Estimated by a model fitted to DFT

* Fd-3m MgAl2O4(100) on C2/c Li3TaO4(001): ML-estimated r2SCAN+rVV10 work of separation 1.74 J/m²
* Ru₂Si(001) (Pnma)/YGe₃(001) (Cmcm): ML-estimated r2SCAN+rVV10 work of separation 3.12 J/m²
* nickel oxide (100) (Fm3̄m)/germanium telluride (100) (Fm3̄m): ML-estimated r2SCAN+rVV10 work of separation 0.76 J/m²
* manganese phosphorus trisulfide (001) (C2/m)/boron arsenide (111)B (F4̄3m): ML-estimated r2SCAN+rVV10 work of separation 0.36 J/m²
* Pm-3m PrMg(110) on Pnma Ru4Si3(001): ML-estimated r2SCAN+rVV10 work of separation 3.3 J/m²
* tantalum(V) nitride (011) (pseudobrookite structure)/ruthenium aluminide (110) interface: ML-estimated r2SCAN+rVV10 (remark: this method failed its lab check) work of separation 2.04 J/m²
* Mo₂GaC(101̄0) (P6₃/mmc)/Ag₂GeS₃(010) (Cmc2₁): ML-estimated r2SCAN+rVV10 (remark: this method failed a lab check: work of separation) work of separation 1.11 J/m²
* terbium arsenide (100) (Fm3̄m)/niobium(100) (Im3̄m): ML-estimated r2SCAN+rVV10 work of separation 2.45 J/m²
* strontium selenide (100) (Fm3̄m)/cobalt triantimonide (110) (Im3̄): ML-estimated r2SCAN+rVV10 work of separation 0.72 J/m²
* NbRu(111) (P4/mmm)/LaPd₃(111) (Pm3̄m): ML-estimated r2SCAN+rVV10 work of separation 3.32 J/m²
* ErMg(100) (Pm3̄m)/potassium tetrachloropalladate(II) (111) (P4/mmm): ML-estimated r2SCAN+rVV10 (remark: this method failed a lab check: work of separation) work of separation 2.81 J/m²
* terbium arsenide (100) (Fm3̄m)/cobalt monogermanide (001) (C2/m): ML-estimated r2SCAN+rVV10 work of separation 2.15 J/m²